Surrogate-model predictions for possibly hypothetical materials.

Pd₈Ta₂As [#71] / ML-DFT-r2SCAN / rms Fermi velocity 3.9 ×10⁵ m/s